ML estimates for real and hypothetical materials:

compound & space group & case & theory & ΔE$_{f}$ [eV] \\
\hline
tetragonal CaV$_{3}$Te$_{7}$ & P42$_{1}$2, no. 90 & neutral Te monovacancy ($\mathrm{v_{Te}}$), Te-rich & ML-r2SCAN+U & 1.32 \\
tetragonal ScIr$_{2}$Zn$_{4}$ & P4$_{2}$/mnm, no. 136 & neutral Sc monovacancy (VSc), Sc-rich & ML-r2SCAN meta-GGA & 3.68 \\
monoclinic Ca$_{2}$Mn$_{5}$Fe$_{2}$TeO$_{16}$ & Pm, no. 6 & neutral O monovacancy (VO), O-rich & ML-r2SCAN meta-GGA & 2.44 \\
triclinic NaTaO$_{3}$ (sodium metatantalate) & P$\bar{1}$, no. 2 & neutral Ta monovacancy (VTa), Ta-rich & ML-r2SCAN meta-GGA & 14.99 \\
AlB4 & Pnnm & neutral Al vacancy, Al-rich & ML-r2SCAN meta-GGA & 0.52 \\
LiSbS & P213 & neutral Li vacancy, Li-rich & ML-r2SCAN meta-GGA & 2.66 \\
tetragonal Sr$_{2}$AuZn$_{3}$Sn$_{4}$ & P$\bar{4}$m2, no. 115 & neutral Sr monovacancy (VSr), Sr-rich & ML-r2SCAN meta-GGA & 3.09 \\
tetragonal Mn$_{2}$ZrSe$_{4}$ & P4$_{1}$22, no. 91 & neutral Se monovacancy (VSe), Se-rich & ML-r2SCAN+rVV10 & 3.14 \\
rhombohedral LaAlO$_{3}$ (lanthanum aluminum oxide) & R$\bar{3}$c, no. 167 & neutral O monovacancy (VO), O-rich & ML-r2SCAN meta-GGA & 6.85 \\
rhombohedral Na$_{6}$BaPt$_{8}$O$_{20}$ & R$\bar{3}$, no. 148 & neutral O monovacancy (VO), O-rich & ML-r2SCAN+U & 2.22 \\
monoclinic Na$_{2}$Cu$_{2}$PuTe$_{4}$ & C2/m, no. 12 & neutral Te monovacancy (VTe), Te-rich & ML-r2SCAN+rVV10 & 1.95 \\
Mg2Be3Ge4Te9 & P-1 & neutral Be vacancy, Be-rich & ML-r2SCAN+rVV10 & 1.31 \\
monoclinic NH$_{5}$FeP$_{3}$O$_{10}$ & C2/c, no. 15 & neutral O monovacancy (VO), O-rich & ML-r2SCAN+U & 3.78 \\
Tl5Tc3O14 & R-3m & neutral O vacancy, O-rich & ML-r2SCAN meta-GGA & 1.47 \\
cubic PMg & Pm$\bar{3}$m, no. 221 & neutral Mg monovacancy (VMg), Mg-rich & ML-r2SCAN meta-GGA & 1.66 \\
orthorhombic BaLuAuSe$_{3}$ & Cmcm, no. 63 & neutral Se monovacancy (VSe), Se-rich & ML-r2SCANh & 2.16 \\
hexagonal Co$_{3}$InSn$_{5}$ & P6/mmm, no. 191 & neutral In monovacancy (VIn), In-rich & ML-r2SCAN meta-GGA & 0.32 \\
orthorhombic Sr$_{5}$Co & Pnma, no. 62 & neutral Sr monovacancy (VSr), Sr-rich & ML-r2SCAN meta-GGA & 0.97 \\
monoclinic Zr$_{11}$SiSb$_{14}$Au$_{7}$ & C2/m, no. 12 & neutral Zr monovacancy (VZr), Zr-rich & ML-DFT (PBEsol) & 2.26 \\
orthorhombic Ba$_{2}$Zn$_{2}$F$_{9}$ & Pnma, no. 62 & neutral Zn monovacancy (VZn), Zn-rich & ML-r2SCAN meta-GGA & 8.35 \\
orthorhombic Sc$_{9}$Ge$_{2}$MoN$_{11}$ & Pmm2, no. 25 & neutral N monovacancy (VN), N-rich & ML-r2SCAN meta-GGA & 1.87 \\
orthorhombic Hf$_{3}$Mg$_{4}$Ga$_{4}$ & Immm, no. 71 & neutral Hf monovacancy (VHf), Hf-rich & ML-r2SCAN meta-GGA & 2.03 \\
LuAl22O34 & P-1 & neutral O vacancy, O-rich & ML-r2SCAN meta-GGA & 6.05 \\
orthorhombic CrRu$_{6}$Ga$_{4}$Al & Immm, no. 71 & neutral Ru monovacancy (VRu), Ru-rich & ML-r2SCAN meta-GGA & 1.16 \\